Estimates, from a fitted model

# ML-estimated electronic dielectric constant; ML-estimated modulus of rigidity [GPa]
TeBr4: 5.3 5.6
P2PbS6: 6.3 13.9
ZrTi2S6: 12.2 26.8
NdMgTiP3: 13.8 51
Sc3PbF13: 2.23 30.5
GeC: 7.3 164
N4.69B1.31: 3.03 17.7
Si0.65O0.35: 7.0 44.8
Bi2Ge3Hf3Sn3Te15: 22.7 19.5
BiOBr0.9I0.1: 6.5 21.7
Na3In2As3 (Cmce, orthorhombic): 9.5 17.0
In0.6Al0.4N: 5.3 81
CaC6N9: 2.98 14.2
Cd3Bi4Te7Se2: 21.5 18.7
Ti3N4: 13.0 153
Ru0.4Cl0.6S1.92: 6.3 11.9
NiAg2SO5 (C2/c, monoclinic): 3.47 20.1
SiPd9O20: 11.0 62
Sn2As2O9: 3.13 40.2
K3PO4: 2.33 16.8
Mg0.97Cu0.03O: 2.95 121
FNZr: 5.2 84
Nd2MnNiTe6: 15.2 22.9
Mg2ZrSe4: 6.5 24.2
Y2Ga3CBr11: 3.77 7.7
MnTa2F12: 2.19 12.7
Ge2Cr2Te4Se (R-3m, rhombohedral): 19.8 23.7
O3PbTi0.12Zr0.88: 5.5 48.8
MnInAs3O4: 5.5 23.6
Mg2Zn3In2Te4S4: 6.1 19.0
CoSe4In2: 7.4 17.3